Sc2ZnO4 in C2/m, (100) surface, from the bulk band edges
functional: ML-DFT-r2SCAN
valence band maximum below the vacuum level: 6.70 eV

C8H8CoN4O2Se2 (13-3) in No. 14, from the bulk band edges
functional: ML-r²SCAN+rVV10
valence band maximum below the vacuum level: 5.24 eV

Sn3N4 (10-11) in No. 166, from the bulk band edges
functional: ML-DFT-HSE06
valence band maximum below the vacuum level: 6.51 eV

C6H6CdN8O4 (001) in No. 14, from the bulk band edges
functional: ML-DFT-HSE06
valence band maximum below the vacuum level: 7.78 eV

Cu2HgSiSe2S2 in C2, (210) surface, from the bulk band edges
functional: ML-DFT-r2SCAN
valence band maximum below the vacuum level: 5.28 eV

Ba3Pb3Ti5SnO18 (010) in No. 8, from the bulk band edges
functional: ML-DFT-r2SCAN
valence band maximum below the vacuum level: 5.68 eV

Mg3PbF8 in I-42m, (101) surface, from the bulk band edges
functional: ML-DFT-r2SCAN
valence band maximum below the vacuum level: 7.72 eV

K3AsO4 (10-10) in No. 173, from the bulk band edges
functional: ML-DFT-r2SCAN
valence band maximum below the vacuum level: 4.58 eV

Ba2Y2BiBO8 (001) in No. 69, from the bulk band edges
functional: ML-DFT-HSE06
valence band maximum below the vacuum level: 4.16 eV

FeVMoO7 in P-421m, (100) surface, from the bulk band edges
functional: ML-DFT-r2SCAN
valence band maximum below the vacuum level: 7.98 eV

Ca2PdO4 (010) in No. 65, from the bulk band edges
functional: ML-DFT-r2SCAN
valence band maximum below the vacuum level: 5.11 eV

CdZn2Se3 in Cc, (31-2) surface, from the bulk band edges
functional: ML-DFT-HSE06
valence band maximum below the vacuum level: 6.24 eV

Sr4CdO5 (101) in No. 87, from the bulk band edges
functional: ML-DFT-HSE06
valence band maximum below the vacuum level: 4.46 eV

NaTlF4 (110) in No. 141, from the bulk band edges
functional: ML-DFT-HSE06
valence band maximum below the vacuum level: 10.29 eV

Sr3PoTi2O9 (01-12) in No. 164, from the bulk band edges
functional: ML-DFT-r2SCAN
valence band maximum below the vacuum level: 5.06 eV

Li3Ca3AlP4 (10-10) in No. 186, from the bulk band edges
functional: ML-DFT-HSE06
valence band maximum below the vacuum level: 3.13 eV